{"compound": "LaAu2ZnAl2", "space_group": "P-3m1, no. 164", "system": "(0001) surface", "method": "ML-r2SCAN", "work function [eV]": 3.17}
{"compound": "Al2Zn6CrPd25", "space_group": "P4/mmm, no. 123", "system": "(112) surface", "method": "ML-r2SCAN", "work function [eV]": 4.78}
{"compound": "Tm2Au", "space_group": "Pnma, no. 62", "system": "(100) surface", "method": "ML-r2SCAN", "work function [eV]": 2.90}
{"compound": "Ir5Be3Si2", "space_group": "R-3m, no. 166", "system": "(01-12) surface", "method": "ML-r2SCAN", "work function [eV]": 5.04}